Surrogate-model predictions

[estimated hybrid DFT (HSE06)] m-hafnia, pair made of a Na-on-Hf substitution and a P-on-Hf substitution (Na_{Hf}–P_{Hf}): pair binding energy (positive = bound) for Na_{Hf}′ + P_{Hf}^• -> (Na_{Hf}–P_{Hf})^× = 1.36 eV